Neural-network predictions for materials that may not exist:

crystal  symmetry  case  method  remark  result
Nb2NiO9Ra3  P-3m1, No. 164  -  ML-r²SCAN+U and HSE06  -  static ε_r 33.4
Ca2MoNbSn2V18  C222, No. 21  -  ML-DFT (r2SCAN)  -  plasma frequency 2.10 eV
amorphous Ti37Hf30Si19Sr14 oxide  -  -  ML-r²SCAN with HSE06's shift  a learned potential made the glass; this method failed a lab check  estimated optical band gap E_g from the Tauc plot 4.43 eV
Cu3Li3P4W  P-43m, No. 215  -  ML-G0W0 with spin-orbit coupling  -  estimated bandgap energy 1.36 eV
CaLa5Sc2Se9  C2/m, No. 12  -  ML-DFT (r2SCAN)  -  plasma frequency 3.46 eV
Ce7Si8Zr  R-3m, No. 166  -  ML-DFT (r2SCAN)  -  E_f -0.75 eV/atom
beta-tungstia  Pbcn, No. 60  copper interstitial defect  ML-r²SCAN with HSE06 band edges  further charges may be stable  charge-state transition level (0/+1) referenced to the VBM 2.86 eV
melt-quenched amorphous (Al2O3)0.361(SiO2)0.476(MgO)0.163  -  -  ML-hybrid DFT (HSE06)  a learned potential made the glass  estimated bandgap energy with band tails included 5.42 eV